Neural-network predictions for possibly hypothetical materials

Hg in Mo at 500 K by ML-DFT-r2SCAN → free energy of segregation to grain boundaries -1.31 eV
CuPd6Sb (#123) by ML-DFT-r2SCAN → shear modulus 38.5 GPa
Au3Cu3Ga5S33Y9 (#146) by ML-DFT-r2SCAN → shear modulus 22.6 GPa
K2InPuBr6 (P21/c) by ML-r2SCAN+U → energy of formation -1.74 eV per atom
Au, dilute Ba impurity by ML-DFT-r2SCAN → heat of solution from its element -0.27 eV
orthorhombic O3VY by ML-r2SCAN+U → energy of formation -3.33 eV per atom
InGa4Bi (F-43m), (110) surface by ML-DFT-r2SCAN → surface energy 0.33 J/m²
a-ZrO2 with a largely disordered Ti3W metal gate by ML-DFT-r2SCAN (remark: a learned potential made the glass) → unrelaxed work of separation 4.64 J/m²
Al3AmF20Fr2Na4 (#166), Dy_Fr by ML-DD-RSH-CAM (remark: further charges may be stable; 4f levels left out) → transition level above valence band (+1/0) 5.58 eV
BaCo2(HAsO4)(AsO4)(OH)·H2O (#14) by ML-r2SCAN+U → mean electron mass 0.51 electron masses
Cu2GaBS4 (I-4), Cl on S's site, in the growth that favours it most by ML-r2SCAN with HSE06 band edges (remark: further charges may be stable) → formation energy with Fermi level in mid gap 1.82 eV
monolayer TiS3 on HfN(100) by ML-r2SCAN+rVV10 → unrelaxed work of separation 3.55 J/m²
BiPaSe4 (#10) by ML-r2SCAN+rVV10 → predicted band gap 1.31 eV
CdGa2O4 (Fd-3m), (211) surface by ML-RPBE → adsorption energy of H by RPBE -0.89 eV
SrCaGa4CoSi3 (Cmmm) by ML-PBEsol with spin–orbit coupling → resistivity at 300 K 33.9 μΩ cm
Ba3O12U4(11-2) slab (#12), from the bulk band edges by ML-DFT-HSE06 → ionization potential 4.07 eV
Ir(F) alloy at 400 K by ML-DFT-r2SCAN → free energy of segregation to grain boundaries -1.61 eV
a-SiO2/(Al,Mg)Ox/a-HfO2 (Al:Mg = 75:25 in the interlayer) by ML-DFT-r2SCAN (remark: a learned potential made the glass; this method failed a lab check; the HfO2 is largely crystalline) → threshold shift 0.013 V
GaLiS4Zn2 (#121), Li_Zn by ML-DFT-HSE06 (remark: further charges may be stable) → transition level above valence band (+1/0) 0.22 eV
Pt3Ir on amorphous SiO2 by ML-DFT-r2SCAN (remark: a learned potential made the glass) → unrelaxed work of separation 0.41 J/m²
LaNbO4 (#166) by ML-GW (G0W0 from r2SCAN) → predicted band gap 6.06 eV
C8H7CoN3OTe2 (P-1) by ML-r2SCAN+rVV10 → bulk modulus 13.9 GPa
amorphous Si65Al19B16 oxynitride with 89% N by ML-r2SCAN+rVV10 (remark: a learned potential made the glass) → formation energy -1.28 eV/atom
FrNiBr3 (I-43m) by ML-r2SCAN+U+rVV10 → energy of formation -1.17 eV per atom